A machine-learned model estimated all of the following values to approximate the stated functional; they are not calculations or measurements. Some random noise has been added.

Evaluating the relaxed work of adhesion for the Ag(111)-on-Ni2B(112) (CuAl2 structure) interface carrying Zr at an areal density of 2.8 nm^-2 (remark: not checked against measurements) with ML-r2SCAN gives 1.7 J/m2.
We consider HfO2(-111) (baddeleyite structure) coated with Rh(001), with O at 1/2 monolayer coverage at the boundary (remark: this method failed a lab check: a work of adhesion's change between two substrates), for which the ML-r2SCAN+rVV10 work of adhesion (energy per area to part the interface into relaxed surfaces, leaving the impurity where the energy is lower) is about 1.43 J/m2.
The ML-r2SCAN result for the interfacial work of separation (both surfaces relaxed, impurity retained by the one that binds it more strongly) of the interface between Pd(111) and SrSnO3(001) (orthorhombic perovskite structure) containing an amount of Cl equivalent to 0.71 ML (remark: not checked against measurements) is 0.3 J/m2.
This section concerns the interface between NiAl(110) and TiO2-ended cubic perovskite-type SrTiO3(001) containing Al at a dose of 1.3e15 cm^-2 (remark: not checked against measurements), whose work of separation in ML-r2SCAN is about 1.6 J/m².
Estimated work of separation (relaxed, with the impurity staying on whichever surface gives the lower energy) for V(110) deposited over 8.1e14 atoms/cm² of Cl on TeO2(101) (paratellurite structure) (remark: not checked against measurements) (ML-r2SCAN): 1.5 J/m2.
Next is In(101) on rock salt-type TiN(110) with an amount of O equivalent to 1.12 ML where the two meet (remark: this method has passed no lab check, and failed one on pairs that react), where ML-r2SCAN+rVV10 puts the relaxed adhesion energy (work per area to split the interface, minimized over which surface keeps the impurity) at about 1.5 J/m2.
For a layer of W(110) on a substrate of Al2SiO5(001) (andalusite structure) with F at 9.8 atoms per nm² sandwiched between them (remark: this method failed a lab check: a work of adhesion's change between two substrates), the ML-r2SCAN+rVV10 interfacial work of separation (both surfaces relaxed, impurity retained by the one that binds it more strongly) is 1.3 J/m².
At the ML-r2SCAN+rVV10 level, the relaxed separation work for the Au(001)/ReB2(10-10) (rhenium diboride structure) junction incorporating 3.1 atoms of N per square nanometre (remark: this method has passed no lab check, and failed one on pairs that react) is 2.8 J/m2.
According to ML-r2SCAN, the interfacial work of separation (both surfaces relaxed, impurity retained by the one that binds it more strongly) for Sn(100) on Ni2Si(210) (Co2Si structure) with an amount of B equivalent to 1.07 ML trapped beneath the film (remark: not checked against measurements) equals 0.9 J/m².
The ML-r2SCAN prediction for the work of separation (relaxed, with the impurity staying on whichever surface gives the lower energy) of a layer of Bi(0001) on a substrate of Al-ended 211 MAX-type V2AlC(0001) with Mn at 2.14 monolayer coverage sandwiched between them (remark: not checked against measurements) is about 2.1 J/m2.
We consider the Ba(110)/fluorite-type ThO2(111) interface after the addition of 6.6 atoms of O per square nanometre (remark: this method failed a lab check: a work of adhesion's change between two substrates), for which the ML-r2SCAN+rVV10 work of separation is about 0.4 J/m².
